Approximate values from a learned model for materials that may not exist (not first-principles results)

rhombohedral ScSbTe3 (space group R3m) by ML-r²SCAN and r²SCAN+rVV10 => ε(0) 45.5
monoclinic WK2O3S (space group C2/m) by ML-r²SCAN => ε(0) 6.22
AgVWO6 (space group Cc) by ML-HSE06 => ε(0) 31.7
monoclinic TlLiSe2O8 (space group C2/m) by ML-HSE06 => ε(0) 9.9
Mg2TiO3 (space group Immm) by ML-r²SCAN+U and HSE06 => ε(0) 11.6
orthorhombic InFeBa2O5 (space group Imma) by ML-r²SCAN+U and HSE06 => ε(0) 17.8
triclinic Mn7Co7SiSn14O44 (space group P1) by ML-r²SCAN, with HSE06's ε∞ => ε(0) 12.5
triclinic HS2 (space group P1) by ML-r²SCAN and r²SCAN+rVV10 => ε(0) 4.51
triclinic Zn3Y6GeS13 (space group P-1) by ML-r²SCAN and r²SCAN+rVV10 => ε(0) 20.1
Zn3BeS4 (space group I-42m) by ML-r²SCAN => ε(0) 8.5
monoclinic C11H17NO5 (space group P21) by ML-r²SCAN and HSE06 => ε(0) 3.68
cubic NbCs3O4 (space group I-43m) by ML-r²SCAN => ε(0) 8.4
tetragonal Cs2Te3O8 (space group P4bm) by ML-r²SCAN+U, with HSE06's ε∞ => ε(0) 14.6
hexagonal IrCuO2 (space group P63/mmc) by ML-r²SCAN and HSE06 => ε(0) 9.2
rhombohedral Ti3AlZn3LaO12 (space group R-3) by ML-HSE06 => ε(0) 48.6
Al2MnF9 (space group P-3m1) by ML-r²SCAN+U and HSE06 => ε(0) 5.47